Surrogate-model predictions

Calculations on the BaWO₄(001)/Ca(001) interface with surrogate r2SCAN+rVV10 (remark: this method failed a lab check: a work of adhesion's change between two substrates) yield a work of separation of 0.8 J/m². With surrogate r2SCAN+rVV10, we obtain for a Pm3̄m SmRh(110)/Fm3̄m NaCl(110) junction (remark: this method failed a lab check: work of separation) a work of separation of 0.7 J/m². Calculations on Fm-3m Fe3Al(110) on P42/mnm SnO2(110) with surrogate r2SCAN+rVV10 (remark: this method failed a lab check: work of separation) yield a work of separation of 2.4 J/m². With surrogate r2SCAN+rVV10, we obtain for F-43m ThNiSn(110) on P2/c MgWO4(010) a work of separation of 0.9 J/m². With surrogate r2SCAN+rVV10, we obtain for an I4/mcm Pt₃Ge(101)/Pm3̄m LuPd(100) junction a work of separation of 4.4 J/m². With surrogate r2SCAN+rVV10, we obtain for a Fm3̄m YP(100)/Fm3̄m CaF₂(111) junction (remark: this method failed a lab check: work of separation) a work of separation of 0.5 J/m². Calculations on an I4/mmm NbGa₃(112)/P6₃/mmc NiSb(101̄0) junction with surrogate r2SCAN+rVV10 yield a work of separation of 1.6 J/m². With surrogate r2SCAN+rVV10, we obtain for a R3̄c LaCuO₃(101̄4)/Cmce BaSiN₂(010) junction (remark: this method failed a lab check: work of separation) a work of separation of 1.2 J/m². With surrogate r2SCAN+rVV10, we obtain for a Fm3̄m LaBi(100)/P4₂/nmc HgI₂(001) junction (remark: this method failed a lab check: work of separation) a work of separation of 0.6 J/m². With surrogate r2SCAN+rVV10, we obtain for a Pm3̄m Sc₃InN(100)/Fm3̄m Pd(111) junction a work of separation of 4.3 J/m². Calculations on an I4/mcm Ta₅Si₃(110)/I4/mcm Mo₅Ge₃(101) junction with surrogate r2SCAN+rVV10 yield a work of separation of 4.3 J/m². With surrogate r2SCAN+rVV10, we obtain for Pn-3m Cu2O(110) on Pm-3m Sr3BiN(110) a work of separation of 2.2 J/m². With surrogate r2SCAN+rVV10, we obtain for a Fm3̄m Co₂FeSi(100)/P4₂/mnm IrO₂(101) junction a work of separation of 4.5 J/m². Calculations on a P6₃/mcm Hf₅Al₃N(101̄0)/Fm3̄m Rb₂S(110) junction with surrogate r2SCAN+rVV10 (remark: this method failed a lab check: work of separation) yield a work of separation of 0.9 J/m². With surrogate r2SCAN+rVV10, we obtain for the OsO₂(101)/Cd(0001) interface (remark: this method has passed no lab check, and failed one on pairs that react) a work of separation of 1.2 J/m². With surrogate r2SCAN+rVV10, we obtain for F-43m CuCl(100) on Pnma NaMgF3(010) a work of separation of 0.5 J/m².